| Compound | Symmetry | Method | Remark | Estimated band gap Eg [eV] |
|---|---|---|---|---|
| orthorhombic MnCrW₆N₄ | Cmcm | ML-r2SCAN meta-GGA | - | 0.00 |
| hexagonal Ho₄C₂SnP | P6̄m2 | ML-r2SCAN meta-GGA | 4f levels left out | 0.00 |
| triclinic Zr₆NS₈O₃₃F₉ | P1 | ML-r2SCAN meta-GGA | - | 2.00 |
| orthorhombic Ga₂₄Ag₃Ru₂Rh₃ | Amm2 | ML-r2SCAN meta-GGA | - | 0.00 |